ML-r2SCAN predicts that the Na-Sr-Mg-Pt compound Na8Sr3MgPt8 (#160) has a plasma energy ħω_p (r2SCAN) of 2.91 eV.

ML-r2SCAN predicts that Bi4Te6Os2Rh3 (C2/m) has a free-carrier plasma frequency of 1.81 eV.

ML-r²SCAN, from the Fermi surface gives SrAlF6 (strontium aluminum fluoride) (#166) a direction-averaged plasma frequency of 1.12 eV.

ML-r2SCAN predicts that the Zn-In-Pd-Au compound Zn5In8Pd5Au (#10) has a free-carrier plasma frequency of 5.95 eV.